Values estimated by a neural network for real and hypothetical materials.

ML-optB86b-vdW run on Au3Se4 [No. 162] finished: E_f = 0.04 eV/atom
ML-r²SCAN run on NiPt9Al2 [No. 123] finished: bare plasma frequency ωpl = 4.03 eV
ML-r2SCAN+rVV10 run on Zr3NbS8 [R-3m] finished: B0 = 38.2 GPa
ML-PBEsol run on Zr2GaSb3 [No. 115] finished: shear elastic modulus = 62 GPa
ML-r2SCAN+rVV10 run on amorphous 88.8SiO2–3.7P2O5–3.2Bi2O3–4.3MgO (mol%) (remark: a learned potential made the glass) finished: modulus of elasticity = 61 GPa
ML-r2SCAN+rVV10 run on Ga2S3 [Cmc21], (130) surface finished: ionization energy = 6.59 eV
ML-r²SCAN run on Zr2Rh2Ir3B4 [No. 160] finished: bare plasma frequency ωpl = 3.49 eV
ML-r²SCAN run on (001)-oriented Ti29N31 surface [No. 2] finished: γ_surf = 1.43 J m⁻²
ML-r²SCAN run on a-SiO2/a-HfO2 heterostructure with a ternary oxide interlayer of 50 cation% Ba and 50 cation% Li (remark: a learned potential made the glass; this method failed a lab check; the HfO2 is largely crystalline) finished: Vth change = -1.199 V
ML-r²SCAN run on (10-17)-oriented Zr3Fe5Co3Al surface [No. 160] finished: electron work function = 3.82 eV
ML-r2SCAN+U run on bismuth cobaltate [No. 99] finished: electron effective mass m* = 4.3 m_e
ML-r²SCAN run on Ba3Sc6Te4S8 [No. 4], calculated at 300 K finished: isotope-pure lattice thermal conductivity (LTC) = 1.14 W/m-K